A fitted model's guesses for known or invented materials (not simulated directly):

ML-DFT (r2SCAN) predicts that the CrB/BeTe(110) contact has an interface energy of 2.46 J/m².
ML-DFT (r2SCAN) gives the Ti3AlC2/Si(110) contact, with interfacial Ga an interface energy of -0.77 J/m².
ML-DFT (r2SCAN) gives the VPt3/c-BN(110) contact an interface energy of 3.67 J/m².
ML-DFT (r2SCAN) predicts that Eu on BeTe(001) has an interface energy of -3.10 J/m².
ML-DFT (r2SCAN) predicts that the Lu/GaN(0001) contact has an interface energy of -4.30 J/m².
ML-DFT (r2SCAN) gives HfGe on ZnO(000-1) an interface energy of -3.19 J/m².
ML-DFT (r2SCAN) gives NbPd3 on BAs(001) an interface energy of 0.84 J/m².
ML-DFT (r2SCAN) gives the Dy/ZnO(0001) contact an interface energy of -7.10 J/m².